# Approximate values from a learned model for real and hypothetical materials (not first-principles results)

Calculations on PtGe2 on ZnO(000-1) with ML-r2SCAN yield an interface energy per unit area of 1.13 J/m².

Calculations on a (111)-oriented surface of monoclinic magnesium tungsten oxide (MgWO4) (P2/c) (from the bulk band edges) with ML-HSE06 yield an ionization potential of 8.88 eV.

Calculations on a (111)-oriented surface of tetragonal Zr4CuP (P4/mcc) with ML-r2SCAN yield a surface energy γ of 1.89 J/m².

Calculations on the (110) surface of SrCaTi4Cd4O14 (Fdd2) (from the bulk band edges) with ML-r2SCAN yield an ionization potential of 6.14 eV.

Calculations on a neutral Ga vacancy in Ir2AuGa (P4/mmm) (Ga-rich) with ML-r²SCAN+rVV10 yield an E_form of 2.16 eV.

With ML-HSE06 + SOC, we obtain for the In0.3125Ga0.6875As0.375Sb0.625/Ga0.875Al0.125Sb interface on InAs(001) (remark: this method failed a lab check) a conduction band offset of Al0.125Ga0.875Sb with respect to In0.3125Ga0.6875As0.375Sb0.625 of 0.53 eV.

With ML-r2SCAN, we obtain for a dilute Mn impurity in body-centered cubic wolfram a heat of solution with respect to the pure elemental solute of 0.63 eV.

Calculations on a (001)-oriented surface of monoclinic Ba6Ge8As3P9 (P21/m) (from the bulk band edges) with ML-HSE06 yield an ionization potential of 4.34 eV.